Machine-learning estimates, not calculations

ML-estimated HSE06 hybrid DFT run on fluorite CaF2, Ti at the Ca position neighboring the Be interstitial finished: pairing energy ((Ti_Ca-Be_i)^{2+} from Ti_Ca^{0} + Be_i^{2+}, positive if bound) = 1.17 eV
ML-estimated HSE06 hybrid DFT run on 4H-CSi (No. 186), S at the C position neighboring Sb at the Si position finished: pairing energy (neutral defects, positive if bound) = 0.65 eV
ML-predicted HSE06 hybrid DFT run on fluorite CeO2, Sc at the Ce position neighboring Zn at the Ce position finished: pairing energy ((Sc_Ce-Zn_Ce)^{2+} from Sc_Ce^{2+} + Zn_Ce^{0}, positive if bound) = 0.92 eV
ML-estimated HSE06 hybrid DFT run on tetragonal O4SiZr (No. 141), Hf at the Si position neighboring La at the Zr position finished: pairing energy ((Hf_Si-La_Zr)^{-} from Hf_Si^{0} + La_Zr^{-}, positive if bound) = 0.03 eV
ML-predicted HSE06 hybrid DFT run on 2H-MoS2 (P63/mmc), B on Mo's site next to Be on Mo's site finished: pairing energy ((B_Mo-Be_Mo)^{0} from B_Mo^{0} + Be_Mo^{0}, positive if bound) = 0.99 eV
surrogate HSE06 hybrid DFT run on AlN, Fe at the Al position neighboring Ni at the Al position finished: pairing energy ((Fe_Al-Ni_Al)^{2-} from Fe_Al^{-} + Ni_Al^{-}, positive if bound) = -0.34 eV
estimated HSE06 hybrid DFT run on alpha-quartz O2Si (No. 154), Fe at the Si position neighboring Li at the Si position finished: pairing energy ((Fe_Si-Li_Si)^{3-} from Fe_Si^{-} + Li_Si^{2-}, positive if bound) = -0.68 eV
surrogate HSE06 hybrid DFT run on Si, substitutional P atom neighboring the Mn interstitial finished: pairing energy ((P_Si-Mn_i)^{0} from P_Si^{+} + Mn_i^{0} + e⁻, positive if bound) = 0.38 eV
ML-HSE06 hybrid DFT run on hexagonal BN, Sn at the B position neighboring the C interstitial finished: pairing energy ((Sn_B-C_i)^{+} from Sn_B^{+} + C_i^{0}, positive if bound) = 1.01 eV
ML-HSE06 hybrid DFT run on C (Fd-3m), In on C's site next to interstitial H finished: pairing energy (Fermi level at the valence band maximum, positive if bound) = 1.59 eV
ML-HSE06 hybrid DFT run on monoclinic ordered Hf0.5Zr0.5O2 (No. 7), Se at the O position neighboring the F interstitial, modeled as an ordered alloy finished: pairing energy ((Se_O-F_i)^{-} from Se_O^{0} + F_i^{-}, positive if bound) = 0.48 eV
ML-predicted HSE06 hybrid DFT run on monoclinic HfO2, C interstitial neighboring the Cr interstitial finished: pairing energy (Fermi level at the conduction band minimum, positive if bound) = 0.28 eV